These notes report only estimates from a machine-learned model of what the named methods would give, not calculations or measurements. Some random noise has been added.

Based on ML-HSE, the capture energy (drop in energy on adding one neutral interstitial to the neutral cluster) for Pd at an interstitial site held at a vacancy decorated with two Te on adjacent substitutional sites in silicon is estimated at 2.2 eV.
As for the vacancy-dopant cluster In3CV in diamond-cubic Ge (Fd-3m, cubic), the total neutral-cluster binding energy with ML-HSE comes out at 3.1 eV.
Going by ML-HSE, the binding energy Eb (isolated defects minus complex) for neutral defects for the Pd-Na pair (Pd_i–Na_Sn) in rutile SnO2 (P42/mnm) should be 5.6 eV.
With ML-r²SCAN, the segregation energy (final minus initial energy as the dopant leaves the semiconductor interior for the best interface site) for a single Mn interstitial at the interface of Si(111) with an overlayer of TiB2 (AlB2 type) (remark: an idealized interface) is -2.1 eV.
Modelling the P_As-Cr_Al complex in zinc-blende aluminium arsenide (F-43m, #216) with ML-HSE, one finds that the binding energy (positive if they attract) (between neutral defects) is about 0.39 eV.
For reference, the ML-HSE complex binding energy for neutral defects (positive means attraction) for the Ba_Si–Cd_Si pair in zircon (ZrSiO4) is 0.9 eV.
For the Nb adatom directly beside Bi on the Mo sublattice in single-layer MoTe2, we find the ML-HSE defect-pair binding energy (all species neutral, positive for attraction) to be 2.1 eV.
Modelling Nb on Ga's site next to interstitial Mo in CuAu-I ordered InGaAs2 (P-4m2, an ordered alloy) with ML-HSE, one finds that the binding energy of the complex (energy released on pairing) for neutral defects is 1.7 eV.
Using ML-r²SCAN, we find that the segregation energy for an extra vanadium atom between lattice sites at the YPt2 (relaxed from COD 2310882)/Si(110) interface (remark: an idealized interface) is -2.3 eV.
Applied to a layer of CoAl(110) on a substrate of ZrSi(111) with a sheet density of 6.0e14 H atoms per cm² sandwiched between them (remark: this method has passed no lab check, and failed one on pairs that react), ML-r²SCAN+rVV10 gives the relaxed work of separation (cost per unit area of detaching the film, with the impurity on the more favourable face) as 2.8 J m⁻².
The ML-HSE number for the E_b (positive means attraction) for neutral pair from neutral constituents of the yttrium–platinum complex (Y_Ga–Pt_i) in GaN is 0.5 eV.
ML-HSE puts the E_b (neutral defects, positive means attraction) for a complex of an interstitial Cu atom and substitutional H on the O site in rock-salt magnesia at 3.7 eV.
The relaxed film-substrate work of separation for Ir(001)/Pd2Si(10-11) with 11.0 atoms/nm² of C between film and substrate (remark: not checked against measurements), according to ML-r²SCAN, is 1.7 J m⁻².
When the Hf_Si–In_Si complex in zinc-blende Si0.5Ge0.5 (long-range-ordered alloy) is treated with ML-HSE, the association energy (neutral defects, energy cost of separating the pair) is about 0.07 eV.
Note that the ML-r²SCAN segregation energy for one Cu atom in an interstitial position in the interfacial region of Y2C/Si(001) (remark: an idealized interface) is about -2.26 eV.
Estimated segregation energy for the Hf5Ge3 (Mn5Si3 type)/SiGe(110) heterointerface hosting an interstitial S atom (remark: an idealized interface) (ML-r²SCAN): -2.2 eV.
The pairing energy (neutral defects, isolated defects minus complex) obtained with ML-HSE for a Co–Mn defect pair (Co_i–Mn_i) in zinc-blende ZnS (F-43m) is 1.5 eV.
The ML-r²SCAN+rVV10 work of adhesion (energy per area to part the interface into relaxed surfaces, leaving the impurity where the energy is lower) for Sb(0001) on ZnO(10-10) with a sheet density of 9.0e14 Ti atoms per cm² between them (remark: this method failed a lab check: a work of adhesion's change between two substrates) is 1.3 J m⁻².
